Surrogate-model predictions

estimated r2SCAN gives interstitial Ru with charge 0 in HfO2 [Pca21] (polar orthorhombic) a migration energy of 1.88 eV.
ML-r2SCAN predicts that the N_O-V_O pair, q = +3 in GeO2 [P42/mnm] (rutile) has an energy barrier for diffusion (excluding formation) of 2.34 eV.